{"compound": "amorphous La68Sr32 oxide", "method": "ML-r2SCAN+rVV10", "remark": "a learned potential made the glass", "Young's modulus [GPa]": 64}
{"compound": "bilayer PbBi2S4", "method": "ML-r2SCAN+rVV10", "remark": "this method failed a lab check", "work of separation [J/m²]": 0.28}
{"compound": "BaTi2O4", "space_group": "P43212", "method": "ML-HSEsol", "energy of formation [eV/atom]": -3.1}
{"compound": "ErPaO4", "space_group": "P4/mmm", "method": "ML-r2SCAN meta-GGA", "hole mass [m_e]": 1.2}
{"compound": "Nb3CN", "space_group": "R-3", "system": "(10-14) surface", "method": "ML-r2SCAN meta-GGA", "surface energy [J/m2]": 2.5}
{"compound": "Sr3SnO", "space_group": "Pm-3m, no. 221", "method": "ML-r2SCAN meta-GGA", "mean linear thermal expansion at 300 K [ppm/K]": 15}
{"compound": "junction between MgSeTe (50% Te) and AlAsSb (75% Sb) on InAs0.5625P0.4375(110)", "method": "ML-HSE06 + spin-orbit coupling", "remark": "this method failed a lab check", "electron barrier from the first layer into the second [eV]": -0.1}
{"compound": "Tl4Sn", "space_group": "P1, no. 1", "method": "ML-r2SCAN meta-GGA", "plasma frequency [eV]": 4.4}
{"compound": "(10-10) ZrTa2C2 surface", "space_group": "P-3m1, no. 164", "method": "ML-r2SCAN meta-GGA", "work function [eV]": 3.4}
{"compound": "Mn3Cr3O8", "space_group": "I4/mmm", "method": "ML-HSE06 hybrid DFT", "estimated band gap [eV]": 2.5}
{"compound": "Gd3RuO7", "space_group": "Amm2, no. 38", "method": "ML-r2SCAN meta-GGA", "shear modulus [GPa]": 69}
{"compound": "(010) Fe2GaMg surface", "space_group": "Cmcm, no. 63", "method": "ML-r2SCAN meta-GGA", "work function [eV]": 3.6}
{"compound": "LiRhO2", "space_group": "R-3m, no. 166", "system": "at 300 K", "method": "ML-r2SCAN meta-GGA", "isotopically pure lattice thermal conductivity [W/(m K)]": 9}
{"compound": "LiMn3CrNi10PdO20", "space_group": "Imma", "system": "at 300 K", "method": "ML-r2SCAN+U", "isotopically pure lattice thermal conductivity [W/(m K)]": 18}
{"compound": "BaPt(SO4)2", "space_group": "C2/m", "method": "ML-r2SCAN meta-GGA", "mean electron mass [m_e]": 2.4}
{"compound": "ScTiBe8GaMo", "space_group": "P-3m1", "method": "ML-r2SCAN meta-GGA", "shear modulus [GPa]": 129}